Machine-learning estimates, not calculations

* Si, N–Si defect pair (N(i)–Si(i)): ML-predicted HSE06 E_bind (neutral pair from neutral constituents, energy cost of separating the pair) 3.02 eV